Surrogate-model predictions for possibly hypothetical materials (not first-principles results):

According to ML-r²SCAN, dicopper sulfate in C2/c, #15 (T = 300 K) has a k_L (no isotope scattering) of 1.07 W/m·K.
According to ML-r²SCAN, Sr4HgS5 in P3m1, #156 (T = 300 K) has a k_L (no isotope scattering) of 2.14 W/m·K.
At the ML-r2SCAN+rVV10 level, KRbCdGeSe4 in Pca21, #29 (temperature: 300) shows an average lattice thermal conductivity κ_L at 300 K without isotope scattering (Boltzmann transport equation, r2SCAN) of 0.47 W/m·K.
At the ML-r2SCAN+rVV10 level, CsLuO2 in P63/mmc, #194 (T = 300 K) shows a k_L (no isotope scattering) of 8.8 W/m·K.
According to ML-r2SCAN+U, silver metatitanate in C2/c, #15 (T = 300 K) has a k_L (no isotope scattering) of 1.89 W/m·K.
At the ML-r2SCAN+rVV10 level, Zn3BeS4 in R3m, #160 shows an average lattice thermal conductivity κ_L at 300 K without isotope scattering (Boltzmann transport equation, r2SCAN) of 20.6 W/m·K.
According to ML-r2SCAN+rVV10, Sr2GeSb2 in Cmc21, #36 (T = 300 K) has a k_L (no isotope scattering) of 1.47 W/m·K.
At the ML-r²SCAN level, Cu2ZnGeSe2S2 in Fmm2 (at 300 K) shows a k_L (no isotope scattering) of 7.1 W/m·K.
According to ML-r2SCAN+U, Na4MgFe3(PO4)4 in P-1, #2 (T = 300 K) has a k_L (no isotope scattering) of 1.57 W/m·K.
According to ML-r²SCAN, Ag2Al2TeS3 in C2 has an average lattice thermal conductivity κ_L at 300 K without isotope scattering (Boltzmann transport equation, r2SCAN) of 0.81 W/m·K.
According to ML-r2SCAN+rVV10, ordered Cs1.5Na0.5Se in Ibam, #72 (T = 300 K) has a k_L (no isotope scattering) of 0.64 W/m·K.
According to ML-r²SCAN, Zr3Sn7O20 in R3m (at 300 K) has a k_L (no isotope scattering) of 8.2 W/m·K.
According to ML-r2SCAN+rVV10, thallium monosulfide in I4/mcm, #140 has an average lattice thermal conductivity κ_L at 300 K without isotope scattering (Boltzmann transport equation, r2SCAN) of 0.76 W/m·K.
At the ML-r2SCAN+rVV10 level, Ge(SeO4)2 in C2/m, #12 (T = 300 K) shows a k_L (no isotope scattering) of 4.0 W/m·K.
According to ML-r²SCAN, CuAuF6 in P21/c, #14 (T = 300 K) has a k_L (no isotope scattering) of 4.7 W/m·K.
According to ML-r2SCAN+rVV10, CsSbP2S6 in Pm, #6 (T = 300 K) has a k_L (no isotope scattering) of 0.57 W/m·K.
At the ML-r2SCAN+rVV10 level, NaTl3Th2Te6 in C2/m (temperature: 300) shows an average lattice thermal conductivity κ_L at 300 K without isotope scattering (Boltzmann transport equation, r2SCAN) of 0.58 W/m·K.
According to ML-r²SCAN, KNa7Y8Ge16S6O42 in C2/c (temperature: 300) has an average lattice thermal conductivity κ_L at 300 K without isotope scattering (Boltzmann transport equation, r2SCAN) of 1.26 W/m·K.
According to ML-r²SCAN, Cs2LiMgAsSe in C2/m, #12 (T = 300 K) has a k_L (no isotope scattering) of 1.03 W/m·K.
According to ML-r²SCAN, EuCdTeS in R3m (at 300 K) has a k_L (no isotope scattering) of 2.14 W/m·K.
According to ML-r2SCAN+rVV10, ordered NaGaSe1.5S0.5 in C2, #5 has an average lattice thermal conductivity κ_L at 300 K without isotope scattering (Boltzmann transport equation, r2SCAN) of 1.20 W/m·K.
According to ML-r²SCAN, CsTlGa2S4 in C2/c has an average lattice thermal conductivity κ_L at 300 K without isotope scattering (Boltzmann transport equation, r2SCAN) of 0.48 W/m·K.
According to ML-r²SCAN, PtSe in P42/m, #84 has an average lattice thermal conductivity κ_L at 300 K without isotope scattering (Boltzmann transport equation, r2SCAN) of 18.5 W/m·K.
At the ML-r²SCAN level, Br2TiTe2S in Cmc21 shows an average lattice thermal conductivity κ_L at 300 K without isotope scattering (Boltzmann transport equation, r2SCAN) of 1.12 W/m·K.
At the ML-r²SCAN level, Na2Al(SO4)F3 in Pbcn (at 300 K) shows a k_L (no isotope scattering) of 1.65 W/m·K.
According to ML-r2SCAN+U, GaMnAlO4 in P4122, #91 (T = 300 K) has a k_L (no isotope scattering) of 14.7 W/m·K.
According to ML-r²SCAN, KTaN2 in P63/mmc, #194 (temperature: 300) has an average lattice thermal conductivity κ_L at 300 K without isotope scattering (Boltzmann transport equation, r2SCAN) of 12.5 W/m·K.
According to ML-r2SCAN+rVV10, NiMn3Cr8S16 in R3m, #160 (temperature: 300) has an average lattice thermal conductivity κ_L at 300 K without isotope scattering (Boltzmann transport equation, r2SCAN) of 12.0 W/m·K.
At the ML-r²SCAN level, SrAsSb in Pnma (temperature: 300) shows an average lattice thermal conductivity κ_L at 300 K without isotope scattering (Boltzmann transport equation, r2SCAN) of 1.69 W/m·K.
According to ML-r²SCAN, LaY2Cd2SbO10 in R3, #146 (T = 300 K) has a k_L (no isotope scattering) of 2.74 W/m·K.
According to ML-r2SCAN+rVV10, ordered Ba0.75Ca0.25Se in Cmmm, #65 (T = 300 K) has a k_L (no isotope scattering) of 4.0 W/m·K.
According to ML-r²SCAN, CaHgCd2Se4 in I-4, #82 (temperature: 300) has an average lattice thermal conductivity κ_L at 300 K without isotope scattering (Boltzmann transport equation, r2SCAN) of 0.70 W/m·K.